Approximate values: calculated results with some random noise added.

If you need the donor ionization energy (+/0) for B on C's site next to B on Si's site in 4H-SiC (P63mc) (remark: at or just beyond a band edge in HSE06), approximate HSE06 gives about 3.07 eV.
Note that the approximate HSE06 (6+/+) CTL below the CBM for N on O's site next to Sb on Sn's site in rutile SnO2 (P42/mnm) (remark: N_O–Sb_Sn(+6) may not be converged; the host may rearrange around N_O–Sb_Sn(+6)) is about 1.31 eV.
For the (Si_{Al} + Zr_{Al}) complex in wurtzite aluminum nitride, we find the approximate HSE06 donor ionization energy (+/0) to be 0.53 eV.
The approximate HSE06 result for the (2+/0) CTL below the CBM of the (Ga_{Sn} + Y_{Sn}) complex in tetragonal tin monoxide is -0.2 eV.
Our approximate HSE06 estimate of the (0/-) CTL below the CBM for the (Mn_{Ga} + V_{N}) complex in wurtzite gallium nitride is about 0.28 eV.
Within approximate HSE06, the (0/-) CTL below the CBM for the (Sr_{Hf} + Zr_{Hf}) complex in monoclinic hafnium oxide (P21/c, #14) comes to about 4.9 eV.
Approximate HSE06 (+/-) CTL below the CBM for O on C's site next to interstitial H in 4H-SiC (P63mc): 0.43 eV.
In the approximate HSE06 description of a vacancy of O next to interstitial H in ZrSiO4 (I41/amd), the (2-/3-) CTL below the CBM is 0.2 eV.
Density functional theory with approximate HSE06 puts the (2-/3-) CTL below the CBM for the (C_{O} + W_{Hf}) complex in monoclinic hafnium oxide (remark: C_O–W_Hf can rearrange into a lower defect) at 0.56 eV.
Property: (0/-) CTL below the CBM; system: Al on Ge's site next to Ga on Ge's site in diamond-cubic Ge (Fd-3m) (remark: Al_Ge–Ga_Ge(0) may not be converged; Al_Ge–Ga_Ge(-1) may not be converged); approximate HSE06 value: 0.38 eV.
The approximate HSE06 prediction for the (2+/0) CTL below the CBM of the (V_{As} + H_{i}) complex in B3 aluminum arsenide is about 1.35 eV.
